A fitted model's guesses for known or invented materials (not calculations).

Compound & Symmetry & System & Functional & Remark & Result \\
\hline
crystalline MoAlN₂ on amorphous ZrO₂ & - & - & ML-DFT-r2SCAN & a learned potential made the glass; this method failed a lab check & effective work function 3.65 eV \\
cubic LaSb(100)/face-centered cubic Pt(100) & - & - & ML-r2SCAN+rVV10 & this method failed a lab check & work of separation 3.08 J/m² \\
As2SeCl & R-3m & - & ML-r2SCAN+rVV10 & - & energy of formation -0.25 eV per atom \\
Cu₃TaTeSe₃ & R3m, no. 160 & - & ML-r2SCAN+rVV10 & without LO-TO splitting & top optical phonon 285 cm⁻¹ \\
BaPbV2O7 & I4/mmm & - & ML-DFT-HSE06 & - & electronic permittivity 4.06 \\
(111̄)-oriented Ge₅N₂ surface & C2/c, no. 15 & - & ML-DFT-r2SCAN & - & surface energy 0.77 J/m² \\
amorphous Ge23Ta69Se8 & - & - & ML-r2SCAN+rVV10 & a learned potential made the glass & density 13.71 g/cm³ \\
YAsSe₄ & P1̄, no. 2 & - & ML-r2SCAN+rVV10 & without LO-TO splitting & top optical phonon 315 cm⁻¹ \\
Ti₃Tc₅S₁₆ & Cm, no. 8 & - & ML-r2SCAN+U & - & mean electron mass 2.9 electron masses \\
Na₂Al₂Te₃S & C2, no. 5 & - & ML-r2SCAN+rVV10 & - & energy of formation -0.94 eV per atom \\
Pb₂NbO₂(SO₃)₂Cl & P2₁/m, no. 11 & - & ML-DFT-r2SCAN & - & electronic permittivity 4.06 \\
amorphous Al59Hf41 oxynitride with 32% N & - & - & ML-r2SCAN with HSE06's shift & a learned potential made the glass; this method failed a lab check & predicted Tauc gap 4.10 eV \\
tin indium gallium tungsten oxide glass (In/(Sn+In+Ga+W) = 0.36, Ga/(Sn+In+Ga+W) = 0.12, W/(Sn+In+Ga+W) = 0.1) & - & - & ML-r2SCAN+rVV10 & a learned potential made the glass & density 6.63 g/cm³ \\
amorphous Al56B31Cr13 & - & - & ML-DFT-r2SCAN & a learned potential made the glass; the modulus is about 15% above a fully relaxed glass's & Young's modulus 138 GPa \\
AlOs on amorphous ZrO₂ & - & - & ML-DFT-r2SCAN & a learned potential made the glass & unrelaxed work of separation 2.73 J/m² \\
MoRuNi & R3̄m, no. 166 & - & ML-DFT-PBEsol & - & shear modulus 116 GPa \\
BaLuO(BO₃) & Pnma, no. 62 & barium diffusing interstitially, ion charge: 2, path: the easiest & ML-HSE06 on a learned potential's paths & - & migration barrier 0.44 eV \\
monolayer HfSe2 on NiSi2(111) & - & - & ML-r2SCAN+rVV10 with HSE06 band edges & this method failed a lab check & electron barrier 0.28 eV \\
Mg5Ir4Sc & P4/mmm & - & ML-DFT-r2SCAN & - & shear modulus 58 GPa \\
BaTmZr₂Si₄Pt₂ & P2/m, no. 10 & - & ML-DFT-r2SCAN & - & plasma frequency 2.80 eV \\
magnesium tantalum oxide glass (Ta/(Mg+Ta) = 0.37) & - & - & ML-DFT-r2SCAN & a learned potential made the glass & static dielectric constant 14.5 \\
Si₀.₃₄₆C₀.₂₅₆N₀.₃₉₇:H glass (22 at.% H, 2.561 g/cc) & - & - & ML-r2SCAN+rVV10 & a learned potential made the glass & Young's modulus 195 GPa \\
Al₀.₃₁₂₅Ga₀.₆₈₇₅As₀.₈₁₂₅P₀.₁₈₇₅–Al₀.₃₁₂₅In₀.₆₈₇₅P heterointerface on a (001) InAs substrate & - & - & ML-HSE06 + spin-orbit coupling & this method failed a lab check & electron barrier from the first layer into the second 0.27 eV \\
SrIrLi₃ & P4/nmm, no. 129 & - & ML-DFT-r2SCAN & - & bulk modulus 28.6 GPa \\